Estimates, from a fitted model

# ML-estimated formation energy [eV/atom]
Bi1 Cl1 Se1: -0.67
Cl13 Cs3 Cu3 Pd2: -1.2
Ho2Se3: -2.1
F1 O1 Pr1: -4.2
Ge2 Li1 (Fm-3m): -0.18
Br4 In3 O16 Rb3 Sb8: -1.6
Ni7 Pt2: -0.08
Br3 Rh1: -0.59
Cd2K3: -0.05
ReH4NS4: -0.27
Na2SeS4: -0.61
Lu2 Ru1 S5: -1.6
Na4 S5 Sc1 (I4/m): -1.4
Fe0.9Cd0.15Te: -0.19
Zr2Ni0.85Co0.15: -0.36
Cs4CaF6: -3.3
Y5N3: -1.5
I6 Rb2 Si1: -1.0
Eu1 I3 (P63/m): -1.5
Na8 O6 Sn1: -1.7
ZrI4 (C2/c): -1.0
Al1 Cu3: -0.18
F16 K2 Li4 Pd3: -2.3
Ce1 Cl6 K2 Li1: -2.4